compound	space group	functional	remark	result
CoSi₂(111)/ML MoSSe (S side down)	-	ML-r2SCAN+rVV10	-	unrelaxed work of separation W_sep 0.4 J/m²
AlSb₀.₁₂₅P₀.₈₇₅/Si heterojunction on GaAs(001)	-	ML-HSE06 with spin–orbit coupling	this method failed a lab check	valence-band offset (AlP₀.₈₇₅Sb₀.₁₂₅ minus Si) -0.4 eV
silver containing dissolved hydrogen at 600 kelvin	-	ML-DFT-r2SCAN	-	ΔG_seg (bulk → GB) 0.0 eV
Sr2Zn	C2/m	ML-r2SCAN+rVV10	-	free-carrier plasma frequency 2.8 eV
Mg₀.₈₇₅Zn₀.₁₂₅S/Ge heterojunction on GaAs(001)	-	ML-HSE06 with spin–orbit coupling	this method failed a lab check	valence-band offset (Zn₀.₁₂₅Mg₀.₈₇₅S minus Ge) -2.5 eV
rhombohedral AgPS₂	R3̄	ML-DFT-r2SCAN	-	B0 30 GPa
monoclinic NaLi₅MgTe₄	P2₁/m	ML-DFT-r2SCAN	-	static relative permittivity 11
cubic InP(110)/cubic BaO(100) interface	-	ML-r2SCAN+rVV10	this method failed a lab check	work of separation per unit area 0.6 J/m²
Ga₀.₄₃₇₅Al₀.₅₆₂₅As/Cd₀.₅₆₂₅Zn₀.₄₃₇₅S heterojunction on GaAs₀.₉₃₇₅Sb₀.₀₆₂₅(110)	-	ML-HSE06 with spin–orbit coupling	this method failed a lab check	valence-band offset (Al₀.₅₆₂₅Ga₀.₄₃₇₅As minus Zn₀.₄₃₇₅Cd₀.₅₆₂₅S) 1.3 eV
orthorhombic NdLuSc₂O₆	Pmc2₁	ML-DD-r2SCANH with spin-orbit coupling	4f levels left out	estimated band gap 7.2 eV
Cu3Au(111) on ZrSiO4(101) (zircon structure)	-	ML-r2SCAN+rVV10 with HSE06 band edges	-	n-type Schottky barrier 3.2 eV
monoclinic KBr₂	P2₁/c	ML-r2SCAN+rVV10	-	effective mass of electrons 2.6 m_e